Formula & Space group & Method & Formation energy [eV/atom] \\
\hline
Ni4OAl3 & P6/mmm & ML-DFT-r2SCAN & -0.87 \\
ordered Sn0.2Ge0.6Si0.2 & Cm & ML-DFT-r2SCAN & 0.04 \\
ordered Sn0.25Ge0.25Si0.5 & I-42d & ML-r²SCAN+rVV10 & 0.10 \\
La3Sn & Pm-3m & ML-DFT-r2SCAN & -0.55 \\
AlSi4Ni6C9 & Pm-3 & ML-DFT-r2SCAN & 0.09 \\
C8H24Cl4N2Sr & P42/mnm & ML-r²SCAN+rVV10 & -0.47 \\
SrAu3Ge & P4/nmm & ML-DFT-r2SCAN & -0.53 \\
Ca2AgNi2Ta2O8(AsO4) & I41/acd & ML-r²SCAN+U & -2.40 \\
UPt2Si2 & P4/nmm & ML-DFT-r2SCAN & -0.97 \\
Ba8Pb2Ga & Cm & ML-DFT-r2SCAN & -0.44 \\
Cs2La3Tm3Se4S4 & P4/mmm & ML-r²SCAN+rVV10 & -2.15 \\
Li4Ir5O12 & C2/c & ML-DFT-HSE06 & -1.16 \\